Estimates, from a fitted model

The ML-estimated enthalpy of formation of PtGa5 lies near -0.27 eV/atom.